At the ML-HSE06 level, Zn on As's site in As2Se3 (space group P21/c) (remark: further charges may be stable) shows a trap level E_t − E_v (0/-) of 0.55 eV.
According to ML-r²SCAN with HSE06 band edges, O-site N (N(O)) in RbH2PO3S (space group Cm) (remark: further charges may be stable) has a trap level E_t − E_v (0/-) of 1.91 eV.
According to ML-r²SCAN with HSE06 band edges, a Zn vacancy (V(Zn)) in KZn2O2 (space group I4_1/amd) (remark: further charges may be stable) has a trap level E_t − E_v (0/-) of 0.74 eV.
At the ML-r²SCAN with HSE06 band edges level, Si-site N (N(Si)) in LaSi2O6(IO3) (space group Pbcm) (remark: further charges may be stable) shows a trap level E_t − E_v (0/-) of 2.75 eV.
According to ML-HSE06, a Po self-interstitial (Po(i)) in Ba4PoO6 (space group R-3c) (remark: further charges may be stable) has a trap level E_t − E_v (0/-) of 2.07 eV.
At the ML-r²SCAN with HSE06 band edges level, a S vacancy (V(S)) in FeS2 (space group Pnnm) (remark: further charges may be stable) shows a trap level E_t − E_v (0/-) of 1.12 eV.
At the ML-HSE06 level, O-site N (N(O)) in Ba2GeO4 (space group P2_1/c) (remark: further charges may be stable) shows a trap level E_t − E_v (0/-) of 2.72 eV.
According to ML-DD-RSH-CAM, a S vacancy (V(S)) in CuSbS3 (space group Cc) (remark: further charges may be stable) has a trap level E_t − E_v (0/-) of 1.26 eV.
At the ML-r²SCAN with HSE06 band edges level, Bi-site Pb (Pb(Bi)) in trirutile Bi2MgO6 (remark: further charges may be stable) shows a trap level E_t − E_v (0/-) of 0.61 eV.
At the ML-DD-RSH-CAM level, Te-site N (N(Te)) in SrTe2 (space group I4/mcm) (remark: further charges may be stable) shows a trap level E_t − E_v (0/-) of 0.18 eV.
At the ML-HSE06 level, Bi-site Fe (Fe(Bi)) in ordered Cs0.5Rb0.5CaBi (space group P4mm) (remark: further charges may be stable) shows a trap level E_t − E_v (0/-) of 1.21 eV.
According to ML-HSE06, Mg-site Li (Li(Mg)) in Mg3WN4 (space group Pmn2_1) (remark: further charges may be stable) has a trap level E_t − E_v (0/-) of 0.61 eV.
At the ML-r²SCAN with HSE06 band edges level, C on O's site in Na4GeO4 (space group P-1) (remark: further charges may be stable) shows a trap level E_t − E_v (0/-) of 3.90 eV.
According to ML-r²SCAN+rVV10 with HSE06 band edges, Te on Se's site in WMoTe2Se2 (space group P-6m2) (remark: further charges may be stable) has a trap level E_t − E_v (0/-) of 1.28 eV.
According to ML-HSE06, Ga-site Zn (Zn(Ga)) in GaN (space group P6_3mc) (remark: further charges may be stable) has a trap level E_t − E_v (0/-) of 0.32 eV.
At the ML-r²SCAN+rVV10 with HSE06 band edges level, a Sr vacancy (V(Sr)) in Sr2SiSe4 (space group Ama2) (remark: further charges may be stable) shows a trap level E_t − E_v (0/-) of 0.81 eV.
At the ML-HSE06 level, O-site N (N(O)) in CuNb3O8 (space group P2_1/c) (remark: further charges may be stable) shows a trap level E_t − E_v (0/-) of 0.12 eV.
At the ML-DD-RSH-CAM level, Mg-site Li (Li(Mg)) in ordered MgTe0.5Se0.5 (space group P-4m2) (remark: further charges may be stable) shows a trap level E_t − E_v (0/-) of 0.94 eV.
According to ML-r²SCAN with HSE06 band edges, Al on Si's site in SrTiSiO5 (space group C2/c) (remark: further charges may be stable) has a trap level E_t − E_v (0/-) of 1.01 eV.
At the ML-HSE06 level, Sb-site Sn (Sn(Sb)) in BaSb2F12 (space group P-1) (remark: further charges may be stable) shows a trap level E_t − E_v (0/-) of 2.24 eV.
According to ML-DD-RSH-CAM, C on As's site in Zn2SnSiAs4 (space group I-4) (remark: further charges may be stable) has a trap level E_t − E_v (0/-) of 0.00 eV.
According to ML-HSE06, Sb on Te's site in BaPdTeO6 (space group P312) (remark: further charges may be stable) has a trap level E_t − E_v (0/-) of 0.77 eV.
At the ML-HSE06 level, O vacancy in Re2Mo6S5O15 (space group P21/c) (remark: further charges may be stable) shows a trap level E_t − E_v (0/-) of 1.38 eV.
According to ML-HSE06, Al-site Mg (Mg(Al)) in ordered In0.75Al0.25Sb (space group P-43m) (remark: further charges may be stable) has a trap level E_t − E_v (0/-) of 0.04 eV.